ML estimates for known or invented materials (not calculations):

With ML-HSE06, we obtain for orthorhombic Zr₃WN₆ in Cmc2₁, #36 a predicted VBM–CBM gap of 2.7 eV.
Calculations on rhombohedral Li₆PaO₆ in R3̄m, #166 with ML-HSE06 yield a predicted VBM–CBM gap of 0.0 eV.
Calculations on tetragonal K₄HfSb₄Pb₂S₄ in P4₂/nmc, #137 with ML-HSE06 yield a predicted VBM–CBM gap of 1.0 eV.
Calculations on orthorhombic C₁₅F₁₁CoS in Cmc2₁, #36 with ML-HSE06 yield a predicted VBM–CBM gap of 3.4 eV.
With ML-HSE06, we obtain for Ag2MgSiO4 in P3m1 a predicted VBM–CBM gap of 2.1 eV.
With ML-HSE06, we obtain for cubic HfZn₂₆As₂₇ in F4̄3m, #216 a predicted VBM–CBM gap of 0.0 eV.
Calculations on rhombohedral NaTlBa₂Mg₄Cr₂O₈(PO₄)₄ in R3, #146 with ML-HSE06 yield a predicted VBM–CBM gap of 3.8 eV.
Calculations on monoclinic BeSb₇Al₇PbAs₁₆ in C2, #5 with ML-HSE06 yield a predicted VBM–CBM gap of 0.6 eV.
With ML-HSE06, we obtain for monoclinic WO(P₂O₇) in P2₁/c, #14 a predicted VBM–CBM gap of 3.9 eV.
Calculations on monoclinic Ce₆Pr₂Ta₉V₃Ru₁₂ in Cm, #8 with ML-HSE06 (remark: 4f levels left out) yield a predicted VBM–CBM gap of 0.0 eV.
Calculations on triclinic Cs₁₄Zn₇Si₃Sn₇S₃₅ in P1, #1 with ML-HSE06 yield a predicted VBM–CBM gap of 3.2 eV.
Calculations on monoclinic Ti₃Ge₄Ir₅Pb₄O₂₄ in Pm, #6 with ML-HSE06 yield a predicted VBM–CBM gap of 0.2 eV.
Calculations on monoclinic Y₂Ho₂O₇ in P2₁, #4 with ML-DD-r²SCANH with spin-orbit coupling (remark: 4f levels left out) yield a predicted VBM–CBM gap of 6.9 eV.
With ML-HSEsol, we obtain for trigonal Rb₃Al₂Br₉ in P3̄m1, #164 a predicted VBM–CBM gap of 4.0 eV.
With ML-HSE06, we obtain for orthorhombic Li₄Mn₂TiSnO₈ in P222₁, #17 a predicted VBM–CBM gap of 3.1 eV.
Calculations on triclinic BeIn₂Al₆GeN₁₀ in P1, #1 with ML-HSE06 yield a predicted VBM–CBM gap of 4.0 eV.
With ML-HSE06, we obtain for hexagonal HoTlO₃ in P6₃/mmc, #194 (remark: 4f levels left out) a predicted VBM–CBM gap of 2.2 eV.
With ML-GW (G0W0@HSE06), we obtain for cubic ordered In₀.₇₅Ga₀.₂₅P in P4̄3m, #215 a predicted VBM–CBM gap of 1.8 eV.
With ML-HSE06+D3, we obtain for tetragonal ordered Mg₀.₈Zn₀.₂Te in I4/m, #87 a predicted VBM–CBM gap of 0.7 eV.
With ML-HSE06+D3, we obtain for trigonal thorium disulfide in P3̄m1, #164 a predicted VBM–CBM gap of 3.4 eV.
With ML-HSE06, we obtain for rhombohedral Sr₂ZrTi(BO₃)₄ in R3̄, #148 a predicted VBM–CBM gap of 4.7 eV.
Calculations on rhombohedral SrH₁₀PbC₁₆N₄F₆ in R3̄, #148 with ML-HSE06 yield a predicted VBM–CBM gap of 3.8 eV.
With ML-HSE06, we obtain for Mg(NO3)2 in Pnn2 a predicted VBM–CBM gap of 5.4 eV.
Calculations on monoclinic Li₃I₂Cl in C2/c, #15 with ML-HSE06 yield a predicted VBM–CBM gap of 5.5 eV.